The numbers that follow are not calculations or measurements: all are machine-learned estimates of what the specified method would give. Some random noise has been added.

For the segregation energy (negative when the best interface site is more stable than a site inside the semiconductor) of an interface between BaSi (relaxed from COD 2311051) and Ge(111) containing the B interstitial (remark: an idealized interface), estimated r2SCAN yields -2.64 eV.
The entry for an interface between YH2 and Si(001) containing the W interstitial (remark: an idealized interface) records the estimated r2SCAN segregation energy (best interface site versus semiconductor bulk, negative values favour pile-up) as -2.4 eV.
For an interface between YB2 and Si(111) containing O at an interstitial site (remark: an idealized interface), the estimated r2SCAN interface segregation energy (lowest-energy interface site minus semiconductor bulk site) is -2.3 eV.
In the estimated r2SCAN description of the Co interstitial at the interface between LaGa2 and Si(110) (remark: an idealized interface), the segregation energy (negative when the best interface site is more stable than a site inside the semiconductor) is -1.8 eV.
The entry for the amorphous La0.9Ga0.1O1.5/SiGe(001) heterointerface hosting the C_Si substitutional defect (remark: an idealized interface; a learned potential made the glass) records the estimated r2SCAN segregation energy per dopant atom as -0.9 eV.
Going by estimated r2SCAN, the interfacial segregation energy for the Pt_i defect at the amorphous SiO2/Si(001) interface (remark: an idealized interface; a learned potential made the glass) should be -0.9 eV.
Modelling the Hf5Ge3/Si(110) interface with the Pt interstitial (remark: an idealized interface) with estimated r2SCAN, one finds that the segregation energy per atom (most stable interface position minus a position inside the semiconductor) is -3.2 eV.
The dopant segregation energy (best interface site relative to the semiconductor interior, negative if the interface is preferred) obtained with estimated r2SCAN for CaGe on Si(001) with N on the Si sublattice at the interface (remark: an idealized interface) is about -1.4 eV.
Note that the estimated r2SCAN interfacial dopant segregation energy for the VN/Si(111) heterointerface hosting In substituting for Si (remark: an idealized interface) is -0.58 eV.
Estimated segregation energy (dopant energy at the best interface site minus that inside the semiconductor) for the Sc interstitial at an interface site in the amorphous La0.9Ga0.1O1.5/SiGe(001) stack (remark: an idealized interface; a learned potential made the glass) (estimated r2SCAN): -5.5 eV.
Turning to the C_Si substitutional defect at the interface between V3Si (A15) and SiGe(110) (remark: an idealized interface), the estimated r2SCAN segregation energy (negative when the best interface site is more stable than a site inside the semiconductor) amounts to -0.6 eV.
For Te on a host lattice site at the interface that Si(111) forms with WP2 (relaxed from COD 1537273) (remark: an idealized interface), the interface segregation energy (lowest-energy interface site minus semiconductor bulk site) at the estimated r2SCAN level of theory is -1.49 eV.
Evaluating the interface segregation energy (referenced to the dopant inside the semiconductor, negative if the best interface site attracts it) for interstitial Sc placed at the YGe-on-Si(111) interface (remark: an idealized interface) with estimated r2SCAN gives -1.78 eV.
The predicted segregation energy per dopant atom for the Cu interstitial at the interface of ZrMo2 on Si(111) (remark: an idealized interface), using estimated r2SCAN, is about -0.7 eV.
